Output of a DFT surrogate for real and hypothetical materials (not simulated directly):

an ML model of a dielectric-dependent hybrid + SOC predicts that the LaAl0.75Sc0.25O3/yttrium scandate heterojunction, strained to CaZr0.25Hf0.75O3 (001) (remark: this method failed a lab check) has a valence band offset ΔEv (positive if lower in YScO3) of -0.03 eV.

ML-r2SCAN gives a neutral C vacancy in TiTa2C2 (R-3m) (C-rich) a defect formation energy of 2.46 eV.

ML-r2SCAN gives largely disordered Al3Ru on amorphous ZrO2 with 2 O/nm² between them (remark: a learned potential made the glass; this method failed a lab check) an EWF of 3.60 eV.

ML-r2SCAN+rVV10 gives the lead(100)/tin monosulfide monolayer junction a rigid work of separation of 0.44 J m-2.

ML-RPBE predicts that the Y4BSe3 (121) surface (P2/c, no. 13) has a RPBE adsorption energy of O of -2.00 eV.

ML-r2SCAN, from the Fermi surface predicts that intermetallic Ta2FeMo14W15 (F-43m, no. 216) has a ⟨ωp⟩ of 4.83 eV.

ML-HSE06 + SOC gives the indium phosphide/In0.25Al0.75P0.5Sb0.5 heterojunction, strained to ZnTe (110) (remark: this method failed a lab check) a conduction band offset ΔEc (positive if lower in InP) of 0.77 eV.

ML-r2SCAN+rVV10 gives bilayer CoI2 (remark: this method failed a lab check) a reversible work of separation per unit interface area of 0.217 J m-2.

an ML model of the study of adsorption in HSE06 (starting from r2SCAN's structures) gives a (10-10)-oriented surface of calcium tin antimonide (Ca5SnSb3) (P6_3/mcm, no. 193) a hybrid-DFT (HSE06) adsorption energy for *H of -0.48 eV.

ML-r2SCAN+rVV10 gives barium lead sulfide (BaPb3S4) (R-3m, no. 166) a ΔHf of -1.10 eV atom⁻¹.

ML-r2SCAN predicts that intermetallic Ti2Mo2Mn (R-3m, no. 166) has a shear modulus of elasticity of 66 GPa.

ML-r2SCAN+rVV10 gives cubic zinc sulfide (110) covered by monoclinic tantalum triselenide (10-1) (remark: this method failed a lab check) a work of separation (WoS) of 0.23 J m-2.

ML-r2SCAN+U gives a (10-1)-oriented surface of lanthanum manganese erbium oxide (La2MnErO6) (P2_1/c, no. 14) (from the bulk band edges) (remark: 4f levels left out) an IP of 4.46 eV.

ML-r2SCAN gives the interface between titanium aluminum carbide 312 and gallium arsenide (001) an interface energy per unit area of -0.79 J m-2.

ML-r2SCAN with HSE06 band edges predicts that the interface between TiRh3 and 4H-SiC(0001) (remark: this method failed a lab check) has a barrier height ΦBn of 1.55 eV.

ML-r2SCAN predicts that Er2AlZn3Co3Mo (P-31m, no. 162) has a plasma frequency of 2.28 eV.